Machine-learning estimates, not calculations

Calculations on Pm-3m YAg(100) on Cmcm Hf3AlN(021) with estimated r2SCAN+rVV10 yield an interfacial work of separation of 2.92 J/m^2. With estimated r2SCAN+rVV10, we obtain for hexagonal AlTi4N3(0001) with a tetragonal MnIr(110) overlayer an interfacial work of separation of 5.27 J/m^2. With estimated r2SCAN+rVV10, we obtain for monoclinic LaVO4(010) with a cubic Ir(110) overlayer (remark: this method failed a lab check: work of separation) an interfacial work of separation of 1.24 J/m^2. Calculations on hexagonal Sc2O2S(0001) with a hexagonal Hf(0001) overlayer with estimated r2SCAN+rVV10 (remark: this method failed a lab check: work of separation) yield an interfacial work of separation of 1.83 J/m^2.